Output of a DFT surrogate for known or invented materials:

[ML-DFT-r2SCAN] Th4Pt4CdBi [P4/m]: spin-orbit-corrected cohesive energy E_coh = 5.64 eV atom⁻¹
[ML-r²SCAN+rVV10] K6MnBr8 [Fm-3m]: spin-orbit-corrected cohesive energy E_coh = 3.10 eV atom⁻¹
[ML-DFT-r2SCAN] Ba4Ni2Au5 [P42/mmc]: spin-orbit-corrected cohesive energy E_coh = 3.71 eV atom⁻¹
[ML-DFT-r2SCAN] Bi4Te3Ir3PdPt [P3m1]: spin-orbit-corrected cohesive energy E_coh = 3.64 eV atom⁻¹
[ML-r²SCAN+rVV10] K2CaCuCl5 [Cmc21]: spin-orbit-corrected cohesive energy E_coh = 3.75 eV atom⁻¹
[ML-r²SCAN+rVV10] InClBr2 [P-1]: spin-orbit-corrected cohesive energy E_coh = 2.78 eV atom⁻¹
[ML-r²SCAN+rVV10] Ca4SbAs2 [I-42d]: spin-orbit-corrected cohesive energy E_coh = 3.83 eV atom⁻¹
[ML-DFT-r2SCAN] La2NiW4Sb3 [P-1]: spin-orbit-corrected cohesive energy E_coh = 5.35 eV atom⁻¹
[ML-DFT-r2SCAN] AgAu2Y6 [Immm]: spin-orbit-corrected cohesive energy E_coh = 4.38 eV atom⁻¹
[ML-r²SCAN+rVV10] Li2Tl2Te3S [C2]: spin-orbit-corrected cohesive energy E_coh = 2.69 eV atom⁻¹
[ML-r²SCAN+rVV10] K2SeBr6 [Fm-3m]: spin-orbit-corrected cohesive energy E_coh = 2.45 eV atom⁻¹
[ML-DFT-r2SCAN] Rh3Bi2Se2 [C2/m]: spin-orbit-corrected cohesive energy E_coh = 3.74 eV atom⁻¹
[ML-r²SCAN+rVV10] KCdScTe3 [Cmcm]: spin-orbit-corrected cohesive energy E_coh = 3.29 eV atom⁻¹
[ML-DFT-r2SCAN] Sr4La2Ag3B3N3 [P-3m1]: spin-orbit-corrected cohesive energy E_coh = 4.58 eV atom⁻¹
[ML-DFT-r2SCAN] Ba2InSiO6 [Fm-3m]: spin-orbit-corrected cohesive energy E_coh = 5.33 eV atom⁻¹
[ML-DFT-r2SCAN] Ba2InSO6 [Fm-3m]: spin-orbit-corrected cohesive energy E_coh = 4.87 eV atom⁻¹
[ML-DFT-r2SCAN] Ba2Au4Ge3Si [P-4m2]: spin-orbit-corrected cohesive energy E_coh = 3.98 eV atom⁻¹
[ML-DFT-r2SCAN] LaNbZn2Al [I-4m2]: spin-orbit-corrected cohesive energy E_coh = 3.65 eV atom⁻¹
[ML-DFT-r2SCAN] AuScSnO3 [Pna21]: spin-orbit-corrected cohesive energy E_coh = 5.37 eV atom⁻¹
[ML-r²SCAN+rVV10] GaBS3 [P21/c]: spin-orbit-corrected cohesive energy E_coh = 4.29 eV atom⁻¹
[ML-r²SCAN+rVV10] K2SrSnS4 [I-4]: spin-orbit-corrected cohesive energy E_coh = 3.80 eV atom⁻¹
[ML-DFT-r2SCAN] Y2Mg4Zn5Cu7Pt4 [P21/c]: spin-orbit-corrected cohesive energy E_coh = 3.63 eV atom⁻¹
[ML-DFT-r2SCAN] Li2La9V6Zn3Pt3 [Cm]: spin-orbit-corrected cohesive energy E_coh = 4.04 eV atom⁻¹
[ML-DFT-r2SCAN] CaY2ZnAu2Al3 [C2/m]: spin-orbit-corrected cohesive energy E_coh = 3.98 eV atom⁻¹